Estimates from a network trained on simulations for possibly hypothetical materials

ML-r²SCAN predicts that Ca4ZnGa3 (Pmm2) has a Poisson ratio of 0.240.